Surrogate-model predictions

estimated HSE06 run on rock-salt MgO, H_i defect directly beside the Sb_Mg substitutional defect finished: binding energy of the neutral pair = 2.8 eV
estimated HSE06 run on bixbyite Sc2O3, F on the O site beside Ag on the Sc site finished: pair binding energy at total charge 0 = 0.78 eV
estimated HSE06 run on hexagonal BN, Sr atom occupying a B site paired with a F interstitial finished: binding energy for Sr_B(+1) + F_i(-1) → Sr_B–F_i(0) = 3.33 eV
surrogate HSE06 run on 3C-GaP, extra C atom between lattice sites and a single H interstitial on neighbouring sites finished: binding energy (positive if they attract) (between neutral defects) = 2.38 eV
ML-predicted HSE06 run on ferroelectric orthorhombic HfO2, nearest-neighbour pair of Cu at a site normally held by Hf and substitutional C on the O site finished: binding energy of the complex formed via C_O(0) + Cu_Hf(-3) → C_O–Cu_Hf(-3) = 1.23 eV
ML-estimated HSE06 run on wurtzite GaN, Cl atom at an interstitial site paired with a N atom at an interstitial site finished: energy lowering upon pairing, Cl_i(+1) + N_i(+1) → Cl_i–N_i(+2) = 0.37 eV
surrogate HSE06 run on monoclinic zirconia [P21/c], vanadium in an interstitial position complexed with a substitutional carbon impurity at the oxygen site finished: binding energy (positive if they attract) (C_O(+1) + vanadium_i(+2) → C_O–vanadium_i(+3)) = 1.1 eV
ML-predicted HSE06 run on 2H-MoS2 [P63/mmc], S vacancy paired with the Si_Mo substitutional defect at nearest-neighbour distance finished: reaction energy gain for Si_Mo(-1) + v_S(-1) → Si_Mo–v_S(-2) = 0.49 eV
ML-estimated HSE06 run on 3C-SiC [F-43m], Be on Si's site next to interstitial H finished: binding energy (positive if they attract) (Fermi level at the conduction band's bottom) = 1.87 eV
surrogate HSE06 run on zinc-blende ZnS, Cd_Zn-O_S pair finished: binding energy of the neutral pair = 0.3 eV
surrogate HSE06 run on theta-Al2O3, complex of the F-on-O substitution and an interstitial Ni atom at nearest-neighbour separation finished: binding energy with pair and constituents neutral = 0.81 eV
ML-estimated HSE06 run on fluorite CeO2, As_O-La_Ce complex finished: energy gain upon As_O(+7) + La_Ce(-1) → As_O–La_Ce(+6) = 1.37 eV
ML-estimated HSE06 run on wurtzite ZnO, Mn_i-Na_i complex finished: association energy for Mn_i(0) + Na_i(+1) → Mn_i–Na_i(+1) = 0.17 eV
surrogate HSE06 run on HfZrO4 [Pc], phosphorus on the oxygen site paired with a Fe_i interstitial, an ordered alloy finished: stabilization energy of the pair in P_O(+5) + Fe_i(+3) → P_O–Fe_i(+8) = -1.38 eV
estimated HSE06 run on diamond cubic Si [Fd-3m], nearest-neighbor pair of a Li interstitial and Te in place of one Si atom finished: defect-pair binding energy for Te_Si(0) + Li_i(+1) → Te_Si–Li_i(+1) = 0.43 eV
ML-HSE06 run on bixbyite Y2O3, La_Y-Si_Y complex finished: charge-neutral pair binding energy = 0.23 eV